ML-r2SCAN predicts that Au2SnO3 (P212121) has an electronic permittivity by r2SCAN of 7.07.
ML-r²SCAN+rVV10 gives monolayer SnS on NiTe2 a unrelaxed work of separation of 0.40 J/m².